These calculated values have been blurred a little, so none is exact

Within approximate HSE06, Sr substituting for Hf with Sr substituting for Hf as its nearest neighbour in monoclinic HfO2 (remark: the host may rearrange around Sr_Hf–Sr_Hf(+1); a lower state of Sr_Hf–Sr_Hf(+1) may be missing; the host may rearrange around Sr_Hf–Sr_Hf(0)) is found to have a position of the +1/0 level above the VBM of 0.76 eV.